Crystal & Space group & Functional & Remark & Top optical phonon [cm-1] \\
\hline
AgScP2Se6 & P-31c & ML-r2SCAN+rVV10 & without LO-TO splitting & 470 \\